Rough figures, taken from calculations and perturbed at random

| Formula | Space group | System | Method | Remark | Result |
|---|---|---|---|---|---|
| ZnO | P63mc | Sn migration by the interstitial mechanism, wurtzite, charge +2 | approximate r2SCAN | - | migration barrier within the (0 0 1) plane 1.51 eV |
| α-quartz silica | - | Mg replacing Si adjacent to the Na interstitial | approximate HSE06 | the host may rearrange around Mg_Si–Na_i(+2); the host may rearrange around Mg_Si(+1); a lower state of Mg_Si(+1) may be missing | Eb (Mg(Si)[1+] + Na(i)[1+] ⇌ (Mg(Si)–Na(i))[2+], energy cost of separating the pair) 0.78 eV |
| wurtzite AlN | P63mc | B on Al's site next to interstitial N | approximate HSE06 | - | Eb (neutral defects, energy cost of separating the pair) 1.66 eV |
| monoclinic zirconia | P2_1/c | Ti replacing Zr adjacent to a vacancy on the Zr sublattice | approximate HSE06 | some electrons of Ti_Zr–v_Zr(-5) may be the host's own; Ti_Zr–v_Zr(-5) may not be converged; Ti_Zr–v_Zr can rearrange into a lower defect | (4-/5-) level relative to the valence band maximum 4.75 eV |
| tetragonal SrTiO3 | I4/mcm | Al on Ti's site next to Nb on Ti's site | approximate HSE06 | sensitive to the host's soft mode; the perfect host can distort, which the reference lacks | Eb (neutral defects, energy cost of separating the pair) 3.76 eV |
| tungsten | - | W-vacancy-assisted migration of W-site Zn | approximate r2SCAN | - | migration energy (Em) for three-dimensional transport 2.02 eV |
| IGZO | P2/m | F interstitial, an ordered alloy | approximate HSE06 | F_i can rearrange into a lower defect | (0/1-) level's depth below the conduction band minimum 2.13 eV |
| 4H-silicon carbide | P6_3mc | Cl replacing C adjacent to a vacancy on the C sublattice | approximate HSE06 | Cl_C–v_C(0) has rearranged away from the named sites | Eb (Cl(C)[0] + V(C)[0] ⇌ (Cl(C)–V(C))[0], energy cost of separating the pair) 3.26 eV |
| cubic yttrium oxide | - | Ge replacing Y adjacent to Si replacing Y | approximate HSE06 | some electrons of Ge_Y(-3) may be the host's own; some electrons of Si_Y(-2) may be the host's own | Eb (n-type limit, EF = Ec, energy cost of separating the pair) -0.39 eV |
| rhombohedral LaAlO3 | R-3c | Ca on La's site next to Si on Al's site | approximate HSE06 | - | (1+/0) level relative to the valence band maximum 0.03 eV |
| 2H-WS2 | P63/mmc | N on S's site next to Re on W's site | approximate HSE06 | the donor level of Re_W is probably too deep | Eb (p-type limit, EF = Ev, energy cost of separating the pair) 0.27 eV |
| zinc selenide | - | Se-vacancy-assisted migration of Se-site Cl, singly positive | approximate r2SCAN | - | migration energy (Em) for three-dimensional transport 2.51 eV |
| hafnon (hafnium silicate) | - | Si antisite on the Hf site adjacent to Y replacing Hf | approximate HSE06 | the host may rearrange around Si_Hf–Y_Hf(+1); the host may rearrange around Si_Hf(+2) | Eb (Si(Hf)[2+] + Y(Hf)[1-] ⇌ (Si(Hf)–Y(Hf))[1+], energy cost of separating the pair) 0.95 eV |
| HZO | Pc | La replacing Zr adjacent to Sc replacing Hf, an ordered alloy | approximate HSE06 | the host may rearrange around La_Zr–Sc_Hf(+1) | (1+/0) level relative to the valence band maximum 0.09 eV |
| gallium nitride | - | Li replacing Ga adjacent to Sc replacing Ga | approximate HSE06 | - | (1-/2-) level relative to the valence band maximum 1.37 eV |
| romarchite (tin monoxide) | - | F replacing O adjacent to a vacancy on the Sn sublattice | approximate HSE06 | - | Eb (F(O)[1+] + V(Sn)[2-] ⇌ (F(O)–V(Sn))[1-], energy cost of separating the pair) 0.9 eV |
| monoclinic HfO2 | P21/c | Ca on Hf's site next to a vacancy of O | approximate HSE06 | - | Eb (Ca(Hf)[2-] + V(O)[0] ⇌ (Ca(Hf)–V(O))[2-], energy cost of separating the pair) -0.27 eV |
| zinc-blende SiGe | F-43m | P on Ge's site next to a vacancy of Si, an ordered alloy | approximate HSE06 | - | Eb (P(Ge)[1+] + V(Si)[3-] ⇌ (P(Ge)–V(Si))[2-], energy cost of separating the pair) 1.58 eV |
| alpha-alumina | R-3c | Ga replacing Al adjacent to La replacing Al | approximate HSE06 | - | Eb (Ga(Al)[0] + La(Al)[1+] ⇌ (Ga(Al)–La(Al))[1+], energy cost of separating the pair) -0.11 eV |
| β-silicon nitride | - | Si antisite on the N site adjacent to a vacancy on the N sublattice | approximate HSE06 | - | Eb (Si(N)[2+] + V(N)[1+] ⇌ (Si(N)–V(N))[3+], energy cost of separating the pair) 0.13 eV |
| alpha-quartz GeO2 | P3121 | P on Ge's site next to a vacancy of O | approximate HSE06 | the host may rearrange around P_Ge(-1) | Eb (P(Ge)[1-] + V(O)[0] ⇌ (P(Ge)–V(O))[1-], energy cost of separating the pair) 0.25 eV |
| aluminum arsenide | - | Au interstitial migration, singly negative | approximate r2SCAN | - | migration energy (Em) for three-dimensional transport 1.04 eV |
| silicon | - | substitutional In adjacent to the O interstitial | approximate HSE06 | - | Eb (neutral defects, energy cost of separating the pair) -0.13 eV |
| zinc-blende GaP | F-43m | Cd on Ga's site next to Zn on Ga's site | approximate HSE06 | - | Eb (p-type limit, EF = Ev, energy cost of separating the pair) -0.03 eV |